Properties predicted by machine learning for possibly hypothetical materials

compound & symmetry & functional & result \\
\hline
In2Mo9W2O22 & Pnnm, #58 & ML-r²SCAN+U shifted to the HSE06 gap & birefringence at long wavelengths 0.16 \\
CrNi2Pt & I-4m2, #119 & ML-r²SCAN & plasmonic quality −ε1/ε2 at 633 nm 0.2 \\